ML estimates (not first-principles results):

Q: What does ML-DFT (r2SCAN) give for Pb₂Ta₂O₇ (lead pyrotantalate) (C2, monoclinic) (remark: without LO-TO splitting)?
A: The top zone-centre optical mode is 880 1/cm.

Task: estimate the ML-r2SCAN+rVV10 result for a-Ge₂₀Sb₃₅Se₄₅ (at.%) (remark: a learned potential made the glass).
Answer: formation energy per atom -0.09 eV per atom

Task: estimate the ML-r2SCAN+rVV10 result for YErO₂F₂ (P2₁/m, monoclinic) (remark: 4f levels left out).
Answer: predicted bandgap energy 5.48 eV

Q: What does ML-hybrid DFT (HSE06) give for ZrSiHg₂B₄Mo₂O₁₈ (P4̄2m, tetragonal)?
A: The formation energy from the elements is -2.09 eV per atom.